Predictions of a model fitted to DFT for known or invented materials (not simulated directly).

Crystal; Symmetry; Case; Theory; Remark; Result
CsRbGa2Sb2O7; P21/m; -; ML-r²SCAN; -; bulk modulus 31.8 GPa
monoclinic Ba2ReF8; C2/m; -; ML-LDA; -; bulk modulus 50.4 GPa
cubic MoRuBe4; F-43m; -; ML-r²SCAN; -; estimated band gap 0.00 eV
ZrH deposited on diamond(100); -; -; ML-r²SCAN; -; interface energy 2.62 J/m²
monoclinic Zr2V2CrB7; C2/m; -; ML-r²SCAN; -; resistivity at 300 K 25.6 μΩ cm
K2Cu3O4; C2/m; (100) surface; ML-r2SCAN+U; -; ionization potential 1.58 eV
InGaP2(001) (P-4m2) [zincblende (100)] grown on HfO2(110) (Fm-3m); -; -; ML-r2SCAN+rVV10; this method failed a lab check; work of separation 1.13 J/m²
buetschliite (K2Ca(CO3)2); -; V_O migration, ion charge: -2, path: the easiest; ML-r2SCAN+U on a learned potential's paths; -; migration barrier 0.56 eV
(001) monoclinic InVO3 surface; C2; -; ML-r2SCAN+U+rVV10; -; surface energy 1.09 J/m²
orthorhombic Ca3Zn; Pnma; -; ML-r²SCAN; without LO-TO splitting; highest zone-center phonon frequency 191 cm⁻¹
amorphous Ga74Ta22La4 oxide; -; -; ML-r²SCAN; a learned potential made the glass; estimated gap with tail states 3.60 eV
amorphous Ge–As–Te–S (15 at.% Ge, 29 at.% As, 25 at.% Te and 31 at.% S); -; -; ML-HSE; a learned potential made the glass; estimated gap without tail states 1.85 eV
Sb deposited on CdZnTe2(110); -; -; ML-r²SCAN; -; interface energy 0.54 J/m²
KNbxSb1−xO3 (x = 0.25)–YInO3 heterointerface on LaAl0.25Sc0.75O3(001); -; -; an ML model of a dielectric-dependent hybrid + SOC; this method failed a lab check; electron barrier from the first layer into the second 2.47 eV
Li3Sb(111) (Fm-3m) grown on CdS(11-20) (P63mc), fit 3; -; -; ML-r2SCAN+rVV10; this method failed a lab check; work of separation 0.80 J/m²
(211) tetragonal Fe5Ge2B surface; I4/mcm; -; ML-r²SCAN; -; work function 4.51 eV
amorphous Si-Y-O-N (cation ratio Si:Y = 96:4, N/(N+O) = 0.35); -; -; ML-r2SCAN+rVV10; a learned potential made the glass; Young's modulus 126 GPa
Zn(10-10)–1L MoS2 interface; -; -; ML-r2SCAN+rVV10 with HSE06 band edges; this method failed a lab check; electron barrier 0.47 eV
Hf6RuGa2; C2/m; -; ML-r²SCAN; -; formation energy -0.38 eV per atom
trigonal SrCu2GeS4; P3121; nitrogen incorporated on the sulfur sublattice; ML-HSE; further charges may be stable; transition level above valence band (0/-1) 0.61 eV
orthorhombic Na2Se5; P212121; -; ML-r2SCAN+rVV10; -; hole mass 2.21 m_e
In0.3125Ga0.6875As0.5625Sb0.4375–InxAl1−xAs (x = 0.5) heterointerface on InAs0.4375P0.5625(001); -; -; ML-HSE06 + SOC; this method failed a lab check; electron barrier from the first layer into the second 0.24 eV
monoclinic CsMnSe2; C2/c; selenium-on-cesium antisite defect; ML-r2SCAN+rVV10 with HSE06 band edges; further charges may be stable; transition level above valence band (+1/0) 0.52 eV
SrHf0.75Ti0.25O3/LaScO3 on BaTiO3(001); -; -; an ML model of a dielectric-dependent hybrid + SOC; this method failed a lab check; hole barrier from the first layer into the second -0.29 eV